* TmTl(110) (Pm-3m)/tin dioxide (110) (P42/mnm) stack: ML-r2SCAN+rVV10 (remark: this method failed a lab check) work of separation (WoS) 2.94 J/m^2
* amorphous SiYAlON (25.2 at.% Si, 11.1 at.% Y, 1.9 at.% Al, 45.8 at.% O and 16.1 at.% N): ML-r²SCAN (remark: a learned potential made the glass) estimated band gap (tail states included) 3.71 eV